1. Ba6SiMo2Pd3Rh9 (P-6m2): ML-r²SCAN interband ε2 (1.5 eV) 24.0
2. CoNiIn2 (P4/mmm): ML-r²SCAN interband ε2 (1.5 eV) 12.2
3. Ti2Mn3Ga4Ni12 (P4/mmm): ML-r²SCAN interband ε2 (1.5 eV) 25.3
4. Ti5B4In (P4/mmm): ML-r²SCAN interband ε2 (1.5 eV) 22.2